* ordered NaSn0.5Ge0.5Cl3 in P-1, no. 2: ML-hybrid DFT (HSE06) estimated minimum direct band gap 3.65 eV
* ordered Mg0.75Cd0.25Ni3S4 in I4/m, no. 87: ML-r2SCAN+rVV10 estimated minimum direct band gap 0.64 eV
* C12H15NO4S in P-1, no. 2: ML-r2SCAN+rVV10 estimated minimum direct band gap 3.69 eV
* NaTaO2F2 in C2/c, no. 15: ML-hybrid DFT (HSE06) estimated minimum direct band gap 5.92 eV
* PmScSiO5 in P-1, no. 2: ML-hybrid DFT (HSE06) (remark: 4f levels left out) estimated minimum direct band gap 6.39 eV
* RbAg2YCl6 in R3, no. 146: ML-r2SCAN+rVV10 estimated minimum direct band gap 3.23 eV
* Ti3Sb4P3RhO21 in P1: ML-DFT (r2SCAN) estimated minimum direct band gap 1.55 eV
* Y2TiO5 in Pnma, no. 62: ML-r2SCAN+U estimated minimum direct band gap 4.09 eV
* K11Pd3Cl2F23 in P4/mbm, no. 127: ML-hybrid DFT (HSE06) estimated minimum direct band gap 2.42 eV
* Sr2Y2O5 in C2/m, no. 12: ML-r2SCANh estimated minimum direct band gap 4.95 eV
* pyrochlore Y2Pt2O7: ML-DFT (r2SCAN) estimated minimum direct band gap 2.09 eV
* C8H16N4O2 in P21/c, no. 14: ML-r2SCAN+rVV10 estimated minimum direct band gap 5.14 eV
* Cd2AgI3Br2 in P-1, no. 2: ML-r2SCAN+rVV10 estimated minimum direct band gap 2.34 eV
* SrZnFe(AsO4)2(O2) in P-1: ML-hybrid DFT (HSE06) estimated minimum direct band gap 2.03 eV
* Si9H19NO7 in P1, no. 1: ML-hybrid DFT (HSE06) estimated minimum direct band gap 6.65 eV
* B2Si2O7 in Fdd2, no. 43: ML-DFT (r2SCAN) estimated minimum direct band gap 7.05 eV